Machine-learned estimates follow: all values approximate what the named method would give, and none is a calculation or measurement. Some random noise has been added.

For a complex of P at a site normally held by N and the As-on-Al substitution at nearest-neighbour separation in wurtzite AlN, the neutral-pair binding energy at the ML-predicted HSE06 level of theory is about 1.6 eV.
Next is the Ru(0001)-on-Pd-ended delafossite-type PdCoO2(0001) interface carrying 4.2e14 atoms/cm² of F (remark: not checked against measurements), where ML-predicted r2SCAN puts the relaxed work of separation at 2.55 J/m².
Entry for vanadium at a site normally held by Zn immediately neighbouring a single Zn vacancy in crystalline InGaZnO4, with Ga and Zn ordered in rows: ML-predicted HSE06 pair binding energy (energy of the isolated neutral defects minus that of the neutral pair) = 4.71 eV.
For Nb(110) deposited over 10.4 atoms/nm² of O on HfSi(210) (FeB structure) (remark: this method has passed no lab check, and failed one on pairs that react), the relaxed work of separation (cost per unit area of detaching the film, with the impurity on the more favourable face) at the ML-predicted r2SCAN+rVV10 level of theory is 1.8 J/m2.
Density functional theory with ML-predicted HSE06 puts the binding energy (energy released when two neutral defects form a neutral pair) for the 1NN complex of an extra Na atom between lattice sites with an interstitial Pd atom in SrTiO3 at about 0.86 eV.
In the case of a single Cl interstitial at the Si(110) face beneath a layer of Nb3Pt (remark: an idealized interface), the interfacial dopant segregation energy from ML-predicted r2SCAN is -3.4 eV.
For the 1NN complex of Ca at a site normally held by Al with substitutional Sb on the Al site in Al2O3 (C2/m), the binding energy (neutral pair relative to its separate neutral parts, positive if bound) at the ML-predicted HSE06 level of theory is 6.4 eV.
The ML-predicted HSE06 stepwise interstitial binding energy for the vacancy-dopant cluster Be2V in Si (Fd-3m) after capturing the O interstitial (remark: all defects neutral) is about 2.65 eV.
ML-predicted HSE06 puts the total binding energy (energy released on assembling the neutral cluster from isolated neutral defects) for a vacant site bordered by one P and one As in substitutional positions in Ge at about 2.99 eV.
Evaluating the binding energy (cost of moving the two defects far apart, all species neutral) for Y at a site normally held by Si and Be substituting for Ge side by side in SiGe, ordered as zinc blende (the real alloy is random) with ML-predicted HSE06 gives 1.73 eV.
In the case of a vacancy whose nearest neighbours include one Se and one C in Ge (Fd-3m) (remark: all defects neutral), the total binding energy from ML-predicted HSE06 is about 2.5 eV.
